These calculated values have been blurred a little, so none is exact

approximate HSE06 predicts that a Fe_Ga substitution paired with a Li atom at an interstitial site in hexagonal GaN has a position of the +1/0 level above the VBM of 2.12 eV.

approximate HSE06 gives the C_B-V_B complex in c-BN a -1/-2 ionization level above the VBM of 2.75 eV.